Machine-learning estimates for possibly hypothetical materials.

Calculations on La4Zn3Ga5 [Pm] with ML-r2SCAN yield a ΔEf of -0.62 eV per atom. Calculations on amorphous N72Ta13Si13Nb2 oxide with ML-r2SCAN (remark: a learned potential made the glass) yield a static k value of 8.5. Calculations on amorphous Si84Mg16 oxynitride with 19% N with ML-r2SCAN (remark: a learned potential made the glass) yield a form. energy of -2.50 eV per atom. Calculations on Y5Zn2Te [I4/mcm] with ML-GW (G₀W₀@r2SCAN) yield a predicted E_gap of 0.65 eV. With ML-r2SCAN+rVV10, we obtain for amorphous Ag–Te–Se (5 at.% Ag, 9 at.% Te and 86 at.% Se) (remark: a learned potential made the glass) an energy of formation from the elements of 0.10 eV per atom. Calculations on HfPtPdGa [Cmm2] with ML-HSE06 yield a predicted E_gap of 0.00 eV. With ML-r2SCAN and r2SCAN+rVV10, we obtain for VOCl3 [P2_1/c] an electronic dielectric constant of 3.30. Calculations on the (100) surface of C2H6N4F2 [C2/c] with ML-r2SCAN+rVV10 yield a valence band maximum below the vacuum level of 6.30 eV.